# Neural-network predictions for materials that may not exist (not calculations)

AlNb on amorphous HfSiO4 by ML-r²SCAN (remark: a learned potential made the glass) → unrelaxed interfacial separation energy per unit area 1.2 J/m²
SrAuWSe3 (P21/m) by ML-HSE06 → estimated electronic band gap 0.0 eV
Nb-doped Ti at 900 K by ML-r²SCAN → grain boundary segregation free energy -0.3 eV
amorphous 71SiO2-29Ga2O3 (mol%) by ML-r²SCAN (remark: a learned potential made the glass) → low-frequency dielectric constant 6.1
tetragonal Ag2 Ba1 P1 Sb1 (P4/nmm) by ML-HSE06 → estimated electronic band gap 0.0 eV
trigonal Mn1 Np1 Se3 Tl1 (P321) by ML-r2SCAN+rVV10 → average LTC at 300 K excluding isotope scattering, from r2SCAN Boltzmann transport calculations 0.7 W/(m·K)
amorphous Si55Re32Y13 oxynitride with 12% N by an ML model of a learned potential → density 3.8 g/cc
KNbO3/Sr0.5Ca0.5Zr0.75Ti0.25O3 heterostructure (substrate: PrScO3(001)) by an ML model of a dielectric-dependent hybrid + SOC (remark: this method failed a lab check) → valence band discontinuity ΔEv (positive if higher in KNbO3) 0.5 eV
trigonal Ca1 Mn2 Sb2 (P-3m1) by ML-r2SCAN+rVV10 (remark: without LO-TO splitting) → highest phonon wavenumber at q = 0 (without LO–TO splitting) 214 1/cm
trigonal C1 F2 Sc2 (P-3m1), O at the F position by ML-r2SCAN+rVV10 with HSE06 band edges (remark: further charges may be stable) → acceptor level (0/-1) above Ev 0.2 eV
amorphous Lu2Zn2O5 on monolayer WSe2 by ML-r2SCAN with hybrid band edges (remark: a learned potential made the glass; this method failed a lab check) → electron injection barrier 1.2 eV
monoclinic Ga1 I8 Zr1 (C2) by ML-HSE06 → estimated electronic band gap 1.9 eV
monolayer HfSe2 on NbSe2 by ML-r2SCAN+rVV10 → unrelaxed separation energy per unit area 0.3 J/m²
film of HoHg(111) (Pm-3m) on Al2O3(0001) (R-3c) by ML-r2SCAN+rVV10 (remark: this method failed a lab check) → interface separation energy 2.5 J/m²
FeP3O11 (C2/c), at 300 K by ML-r2SCAN+U → lattice thermal conductivity κ_pure of isotopically pure material 1.9 W/(m·K)
Ba2SiO4 (P-3m1) by ML-r²SCAN → estimated electronic band gap 4.6 eV